{"compound": "amorphous Fe80Co13P7", "method": "ML-DFT (r2SCAN)", "remark": "a learned potential made the glass", "energy of formation from the elements [eV atom⁻¹]": 0.02}
{"compound": "amorphous Zn56Si29Sn15 oxide", "method": "ML-r2SCAN+rVV10", "remark": "a learned potential made the glass", "energy of formation from the elements [eV atom⁻¹]": -2.09}
{"compound": "amorphous tungsten yttrium oxide (Y/(W+Y) = 0.1)", "method": "ML-r2SCAN+rVV10", "remark": "a learned potential made the glass", "energy of formation from the elements [eV atom⁻¹]": -2.36}
{"compound": "amorphous titanium zirconium lanthanum oxide (Zr/(Ti+Zr+La) = 0.19, La/(Ti+Zr+La) = 0.11)", "method": "ML-r2SCAN+rVV10", "remark": "a learned potential made the glass", "energy of formation from the elements [eV atom⁻¹]": -3.46}
{"compound": "amorphous Si87N13 at 3.126 g/cm³", "method": "ML-r2SCAN+rVV10", "remark": "a learned potential made the glass", "energy of formation from the elements [eV atom⁻¹]": 0.07}
{"compound": "a-La–Ge–Si (20 at.% La, 13 at.% Ge and 67 at.% Si)", "method": "ML-r2SCAN+rVV10", "remark": "a learned potential made the glass", "energy of formation from the elements [eV atom⁻¹]": -0.23}
{"compound": "a-GeON (35.5 at.% Ge, 51.6 at.% O and 12.9 at.% N)", "method": "ML-r2SCAN+rVV10", "remark": "a learned potential made the glass", "energy of formation from the elements [eV atom⁻¹]": -1.39}
{"compound": "a-AlON (43.5 at.% Al, 39 at.% O and 17.5 at.% N)", "method": "ML-r2SCAN+rVV10", "remark": "a learned potential made the glass", "energy of formation from the elements [eV atom⁻¹]": -2.59}
{"compound": "amorphous zirconium yttrium oxide (Y/(Zr+Y) = 0.11)", "method": "ML-r2SCAN+rVV10", "remark": "a learned potential made the glass", "energy of formation from the elements [eV atom⁻¹]": -3.69}
{"compound": "amorphous aluminum phosphorus silicon titanium oxide (P/(Al+P+Si+Ti) = 0.16, Si/(Al+P+Si+Ti) = 0.15, Ti/(Al+P+Si+Ti) = 0.09)", "method": "ML-r2SCAN+rVV10", "remark": "a learned potential made the glass", "energy of formation from the elements [eV atom⁻¹]": -3.04}
{"compound": "a-Ni–Fe–B (51 at.% Ni, 8 at.% Fe and 41 at.% B)", "method": "ML-DFT (r2SCAN)", "remark": "a learned potential made the glass", "energy of formation from the elements [eV atom⁻¹]": -0.12}
{"compound": "a-SiTeLaON (22.3 at.% Si, 9.2 at.% Te, 6.9 at.% La, 38.2 at.% O and 23.4 at.% N)", "method": "ML-r2SCAN+rVV10", "remark": "a learned potential made the glass", "energy of formation from the elements [eV atom⁻¹]": -2.06}
{"compound": "a-Zn–Sn–Se (38 at.% Zn, 24 at.% Sn and 38 at.% Se)", "method": "ML-r2SCAN+rVV10", "remark": "a learned potential made the glass", "energy of formation from the elements [eV atom⁻¹]": -0.39}
{"compound": "amorphous silicon boron germanium oxide (B/(Si+B+Ge) = 0.26, Ge/(Si+B+Ge) = 0.2)", "method": "ML-r2SCAN+rVV10", "remark": "a learned potential made the glass", "energy of formation from the elements [eV atom⁻¹]": -2.60}
{"compound": "amorphous Al64Ti20Hf16 oxide", "method": "ML-r2SCAN+rVV10", "remark": "a learned potential made the glass", "energy of formation from the elements [eV atom⁻¹]": -3.33}
{"compound": "amorphous Si59Ti18Al13Zn10 oxide", "method": "ML-r2SCAN+rVV10", "remark": "a learned potential made the glass", "energy of formation from the elements [eV atom⁻¹]": -2.94}
{"compound": "amorphous Bi60Ge30N10 oxide", "method": "ML-r2SCAN+rVV10", "remark": "a learned potential made the glass", "energy of formation from the elements [eV atom⁻¹]": -1.51}
{"compound": "amorphous Y75Co25", "method": "ML-DFT (r2SCAN)", "remark": "a learned potential made the glass", "energy of formation from the elements [eV atom⁻¹]": 0.07}
{"compound": "amorphous zinc tin indium zirconium oxide (Sn/(Zn+Sn+In+Zr) = 0.3, In/(Zn+Sn+In+Zr) = 0.26, Zr/(Zn+Sn+In+Zr) = 0.07)", "method": "ML-r2SCAN+rVV10", "remark": "a learned potential made the glass", "energy of formation from the elements [eV atom⁻¹]": -1.86}
{"compound": "amorphous boron sodium phosphorus oxide (Na/(B+Na+P) = 0.19, P/(B+Na+P) = 0.12)", "method": "ML-r2SCAN+rVV10", "remark": "a learned potential made the glass", "energy of formation from the elements [eV atom⁻¹]": -2.49}
{"compound": "Fe–La–Ni amorphous alloy (55 at.% Fe, 31 at.% La and 14 at.% Ni)", "method": "ML-DFT (r2SCAN)", "remark": "a learned potential made the glass", "energy of formation from the elements [eV atom⁻¹]": 0.08}
{"compound": "Co–Zr–Al amorphous alloy (54 at.% Co, 32 at.% Zr and 14 at.% Al)", "method": "ML-DFT (r2SCAN)", "remark": "a learned potential made the glass", "energy of formation from the elements [eV atom⁻¹]": -0.15}
{"compound": "amorphous Zn30Ba29Al26Mo15 oxide", "method": "ML-r2SCAN+rVV10", "remark": "a learned potential made the glass", "energy of formation from the elements [eV atom⁻¹]": -2.67}
{"compound": "a-Si0.448C0.552:H (13 at.% H, ρ = 2.226 g/cm³)", "method": "ML-r2SCAN+rVV10", "remark": "a learned potential made the glass", "energy of formation from the elements [eV atom⁻¹]": 0.24}